# ML estimates (not first-principles results)

Calculations on Ca3Ni on an a-HfO2 substrate with ML-DFT (r2SCAN) (remark: a learned potential made the glass) yield a unrelaxed work of separation of 2.7 J/m².
With ML-DFT (r2SCAN), we obtain for Rh3Ti on an a-Al2O3 substrate (remark: a learned potential made the glass) a unrelaxed work of separation of 1.8 J/m².
With ML-DFT (r2SCAN), we obtain for crystalline Al3Nb on amorphous Al2O3 with 7 O/nm² between them (remark: a learned potential made the glass) a unrelaxed work of separation of 2.0 J/m².
With ML-DFT (r2SCAN), we obtain for Ni3Tl on an a-Al2O3 substrate (remark: a learned potential made the glass) a unrelaxed work of separation of 0.5 J/m².
With ML-DFT (r2SCAN), we obtain for RhNb on amorphous Al2O3 (remark: a learned potential made the glass) a unrelaxed work of separation of 2.4 J/m².
With ML-DFT (r2SCAN), we obtain for crystalline Hf3Ta on an a-ZrO2 substrate (remark: a learned potential made the glass) a unrelaxed work of separation of 4.6 J/m².
Calculations on Au3Be on an a-ZrO2 substrate with ML-DFT (r2SCAN) (remark: a learned potential made the glass) yield a unrelaxed work of separation of 1.8 J/m².
With ML-DFT (r2SCAN), we obtain for Mg3Sc on an a-SiO2 substrate (remark: a learned potential made the glass) a unrelaxed work of separation of 1.4 J/m².
Calculations on Zr3Al on amorphous Al2O3 with ML-DFT (r2SCAN) (remark: a learned potential made the glass) yield a unrelaxed work of separation of 2.9 J/m².
With ML-DFT (r2SCAN), we obtain for GaV on amorphous HfO2 with 2 O/nm² between them (remark: a learned potential made the glass) a unrelaxed work of separation of 1.9 J/m².
Calculations on Sr3Mn on an a-Al2O3 substrate with ML-DFT (r2SCAN) (remark: a learned potential made the glass) yield a unrelaxed work of separation of 2.5 J/m².
Calculations on HfBe on amorphous ZrO2 with 7 O/nm² between them with ML-DFT (r2SCAN) (remark: a learned potential made the glass) yield a unrelaxed work of separation of 3.6 J/m².
Calculations on crystalline Ta3TiN4 on amorphous Al2O3 with 2 O/nm² between them with ML-DFT (r2SCAN) (remark: a learned potential made the glass) yield a unrelaxed work of separation of 2.2 J/m².
With ML-DFT (r2SCAN), we obtain for ReY on an a-SiO2 substrate (remark: a learned potential made the glass) a unrelaxed work of separation of 2.5 J/m².
With ML-DFT (r2SCAN), we obtain for largely disordered NiTa on an a-HfSiO4 substrate, with 4.5 interfacial O atoms per nm² (remark: a learned potential made the glass) a unrelaxed work of separation of 2.0 J/m².
Calculations on Ta3Be on amorphous HfO2 with 4.5 O/nm² between them with ML-DFT (r2SCAN) (remark: a learned potential made the glass) yield a unrelaxed work of separation of 3.3 J/m².
With ML-DFT (r2SCAN), we obtain for Hf3Re on amorphous HfSiO4 (remark: a learned potential made the glass) a unrelaxed work of separation of 2.8 J/m².
With ML-DFT (r2SCAN), we obtain for crystalline Au3Ti on an a-HfO2 substrate, with 2 interfacial O atoms per nm² (remark: a learned potential made the glass) a unrelaxed work of separation of 3.0 J/m².
With ML-DFT (r2SCAN), we obtain for largely disordered PbRh on an a-Al2O3 substrate (remark: a learned potential made the glass) a unrelaxed work of separation of 0.5 J/m².
Calculations on crystalline Mo3WN4 on amorphous ZrO2 with ML-DFT (r2SCAN) (remark: a learned potential made the glass) yield a unrelaxed work of separation of 2.4 J/m².
With ML-DFT (r2SCAN), we obtain for largely disordered Y3Cd on an a-HfSiO4 substrate (remark: a learned potential made the glass) a unrelaxed work of separation of 3.5 J/m².
Calculations on IrTi on amorphous HfO2 with 4.5 O/nm² between them with ML-DFT (r2SCAN) (remark: a learned potential made the glass) yield a unrelaxed work of separation of 3.9 J/m².
With ML-DFT (r2SCAN), we obtain for largely disordered VSc on an a-ZrO2 substrate (remark: a learned potential made the glass) a unrelaxed work of separation of 5.0 J/m².
With ML-DFT (r2SCAN), we obtain for LaMg on amorphous ZrO2 with 7 O/nm² between them (remark: a learned potential made the glass) a unrelaxed work of separation of 3.7 J/m².